Machine-learning estimates, not calculations

F substituting for Te immediately neighbouring a single Al atom replacing Cd in zinc-blende CdTe (F-43m) was studied in ML-estimated HSE06, where its energy gain upon Al_Cd(+1) + F_Te(-1) → Al_Cd–F_Te(0) equals 0.62 eV. Re on Al moving with a neighbouring V_Al, q = -1 in α-Al2O3 was studied in ML-estimated HSE06, where its activation energy for migration equals 3.21 eV. The F_O-V_O pair in cubic CeO2 was studied in ML-estimated HSE06, where its fixed-charge binding energy for F_O(+1) + v_O(+1) → F_O–v_O(+2) equals -0.12 eV. A complex of a scandium atom occupying a zirconium site and a C_i interstitial in monoclinic ZrO2 was studied in estimated HSE06 (remark: shallow levels aren't counted), where its +3/0 level, VBM-referenced equals 3.07 eV. Within ML-predicted HSE06, the Li_Si-Sn_C complex in 4H-SiC (P63mc) is found to have a pair binding energy for a Fermi level at mid-gap of 2.51 eV. Within surrogate r2SCAN, Fe substituting Ge and migrating via a Ge vacancy in charge state -1 in Ge (diamond-cubic) is found to have a migration enthalpy of 0.81 eV. Within ML-estimated HSE06, Zr on Mg's site next to interstitial H in MgO (Fm-3m) (remark: shallow levels aren't counted) is found to have a (+1/0) level measured from the valence band maximum of 5.47 eV. Within ML-predicted HSE06, Cl on S's site next to Si on Mo's site in bulk 2H-MoS2 is found to have a fixed-charge binding energy (q = 0) of 0.9 eV.